These calculated values have been blurred a little, so none is exact.

[approximate r²SCAN] The migration energy along [0 1 0] for Zr-vacancy-assisted migration of Zr-site Sr in monoclinic zirconium oxide (P2_1/c, monoclinic, net charge -6) (remark: The guest and the vacancy have formal charges of one sign, so they may repel, and be kept together only by the definition) is 2.76 eV.
The valence band step from the substrate to the film that approximate r²SCAN+rVV10 with HSE06 band edges assigns to P2_1/c La2Si2O7(011) grown on I4_1/a SrWO4(001) is 0.0 eV.
Note that the approximate r²SCAN partitioning energy (bulk Ge minus bulk Si) for interstitial Na at the Ge/Si(111) interface (2D concentration of 1.95×10¹⁴ atoms per cm²) is about -0.08 eV.
Within approximate r²SCAN+rVV10 with HSE06 band edges, the valence band step from the top layer to the bottom layer for a bilayer with BiTeI on top of MoSe2 (remark: this method failed a lab check: barrier for holes) comes to 0.77 eV.
This section concerns the B(Si)-Si(Hf) associate in hafnium orthosilicate (I4_1/amd, tetragonal), whose metastable E_CBM - E(1+/0) in approximate HSE is about 6.71 eV.
Next is interstitial Br at the Ge/Si(001) interface (2D concentration of 0.84×10¹⁴ atoms per cm²), where approximate r²SCAN puts the interfacial segregation energy (Ge bulk reference) at about 0.1 eV.
